Q: What does ML-DFT (r2SCAN) give for the (0001) facet of Sb2Sn3Te6 (space group R-3m)?
A: The IP is 4.83 eV.

Q: What does ML-DFT (r2SCAN) give for the (100) facet of NaCu3Hf2O6 (space group C2/m)?
A: The IP is 4.75 eV.

Q: What does ML-DFT (r2SCAN) give for the (001) surface of Cs2Ag2CdAs2 (space group P-1)?
A: The IP is 2.38 eV.

Task: estimate the ML-r2SCAN+rVV10 result for the (011) facet of Y4H8Se3S (space group C2221).
Answer: IP 5.54 eV

Task: estimate the ML-r2SCAN+U result for the (111) facet of Rb2SrPuO6 (space group Fm-3m).
Answer: IP 3.64 eV

Q: What does ML-r2SCAN+rVV10 give for the (131) facet of ZnBeTe2 (space group Cmmm)?
A: The IP is 5.47 eV.

Q: What does ML-r2SCAN+rVV10 give for the (11-26) surface of Li2Cd2S3 (space group R-3m)?
A: The IP is 5.29 eV.

Task: estimate the ML-DFT (r2SCAN) result for the (110) facet of BaSiSb2 (space group I-42d).
Answer: IP 3.81 eV

Task: estimate the ML-DFT (r2SCAN) result for the (010) facet of BeGaAl2SiN5 (space group Cc).
Answer: IP 5.64 eV

Task: estimate the ML-DFT (r2SCAN) result for the (110) facet of Ba8Al12O24TeSe (space group P-43m).
Answer: IP 3.55 eV

Q: What does ML-DFT (r2SCAN) give for the (100) surface of Ge3As4 (space group P-43m)?
A: The IP is 5.06 eV.

Q: What does ML-DFT (r2SCAN) give for the (40-1) surface of Ba2ZrO4 (space group C2/m)?
A: The IP is 3.98 eV.

Task: estimate the ML-DFT (r2SCAN) result for the (2-1-12) facet of CdScPuO6 (space group P-31c).
Answer: IP 6.95 eV

Task: estimate the ML-r2SCAN+rVV10 result for the (100) facet of HgCdO2 (space group Pna21).
Answer: IP 5.73 eV

Task: estimate the ML-r2SCAN+rVV10 result for the (10-1) surface of Bi2Sn3Te6 (space group C2/m).
Answer: IP 4.63 eV

Task: estimate the ML-r2SCAN+rVV10 result for the (010) facet of CuHgAsS3 (space group Cc).
Answer: IP 5.41 eV

Q: What does ML-DFT (r2SCAN) give for the (0001) facet of MgCd4Ge2Te4Se3 (space group P3m1)?
A: The IP is 5.17 eV.

Task: estimate the ML-r2SCAN+rVV10 result for the (001) facet of Sn2TeSe (space group P21/c).
Answer: IP 4.64 eV

Task: estimate the ML-DFT (r2SCAN) result for the (10-1) facet of La2WO4(TeO3)2 (space group C2/c).
Answer: IP 6.53 eV

Q: What does ML-r2SCAN+rVV10 give for the (130) facet of Be3SeS2 (space group Immm)?
A: The IP is 6.01 eV.

Task: estimate the ML-DFT (r2SCAN) result for the (0001) facet of LiTaSe2 (space group P63/mmc).
Answer: IP 2.00 eV

Q: What does ML-DFT (r2SCAN) give for the (010) facet of AgCdAlSe3 (space group Cm)?
A: The IP is 5.84 eV.

Task: estimate the ML-DFT (r2SCAN) result for the (10-12) facet of Rb2SrPb2UO9 (space group P-3m1).
Answer: IP 5.90 eV

Q: What does ML-r2SCAN+rVV10 give for the (011) facet of Pb4Ti2Sb2O13 (space group P1)?
A: The IP is 5.83 eV.